Calculated results with some random noise added

Task: estimate the approximate HSE06 result for an Y–Al defect pair (Y_{Hf}–Al_{Zr}) in ordered Hf₀.₅Zr₀.₅O₂ [Pc, no. 7] (ordered alloy phase).
Answer: binding energy E_b ((Al_{Zr}-Y_{Hf})× formed from Al_{Zr}× + Y_{Hf}×, energy released on pairing) 1.65 eV

Q: What does approximate HSE06 give for a F–Sb defect pair (Fᵢ–Sb_{Si}) in diamond cubic elemental silicon [Fd3̄m, no. 227]?
A: The binding energy E_b ((Sb_{Si}-Fᵢ)× formed from Sb_{Si}• + Fᵢ′, energy released on pairing) is 1.15 eV.

Task: estimate the approximate HSE06 result for a vacancy–vacancy defect pair (V_{Zr}–V_{O}) in monoclinic zirconium oxide [P2₁/c, no. 14] (remark: v_Zr can rearrange into a lower defect).
Answer: binding energy E_b ((V_{O}-V_{Zr})′′′ formed from V_{O}• + V_{Zr}′′′′, energy released on pairing) 1.85 eV